Rough figures, taken from calculations and perturbed at random.

As for the P-vacancy pair (P_Si–Va_Zr) in zircon-type ZrSiO₄ (remark: P_Si–v_Zr can rearrange into a lower defect), the lowest energy found relative to the nearest pair (charge -3, 4.68 Å apart) with approximate r²SCAN comes out at 0.8 eV.
For reference, the approximate r²SCAN lowest energy found relative to the nearest pair (charge +3, 4.78 Å apart) for Zr on In's site next to a vacancy of O in bixbyite In2O3 (Ia-3) is -0.45 eV.
We consider the Sn-Sn pair (Sn_Zn–Sn_Zn) in wurtzite zinc oxide (remark: Sn_Zn–Sn_Zn(+4) may not be converged), for which the approximate r²SCAN lowest energy found relative to the nearest pair (charge +4, 4.56 Å apart) is about -0.30 eV.
For the P-Sc pair (P_C–Sc_Si) in 4H-silicon carbide, we find the approximate r²SCAN lowest energy found relative to the nearest pair (charge 0, 3.61 Å apart) to be about 0.12 eV.
Within the approximate r²SCAN approximation, the lowest energy found relative to the nearest pair (charge +3, 4.5 Å apart) for the F-vacancy pair (F_O–Va_O) in c-indium oxide takes the value about 0.06 eV.
Approximate r²SCAN lowest energy found relative to the nearest pair (charge +2, 4.01 Å apart) for the P-P pair (P_Ge–P_Ge) in diamond-cubic germanium (Fd3̄m): -0.4 eV.
When the Ti-Zn pair (Ti_Al–Zn_Al) in w-aluminum nitride is treated with approximate r²SCAN, the lowest energy found relative to the nearest pair (charge 0, 4.37 Å apart) is about 0.36 eV.
Modelling B on Si's site next to Sc on Si's site in 4H-SiC (P63mc) with approximate r²SCAN, one finds that the lowest energy found relative to the nearest pair (charge -2, 4.36 Å apart) is 0.23 eV.
Based on approximate r²SCAN, the lowest energy found relative to the nearest pair (charge +2, 4.81 Å apart) for Cl on Se's site next to Re on W's site in 2H-WSe2 (P63/mmc) is estimated at -0.54 eV.
Property: lowest energy found relative to the nearest pair (charge 0, 3.98 Å apart); system: Se on S's site next to W on Mo's site in 2H-MoS2 (P63/mmc); approximate r²SCAN value: 0.0 eV.
Next is the N-N pair (N_O–N_O) in InGaZnO₄ (IGZO) (P2/m, ordered alloy), where approximate r²SCAN puts the lowest energy found relative to the nearest pair (charge -2, 4.41 Å apart) at 0.11 eV.
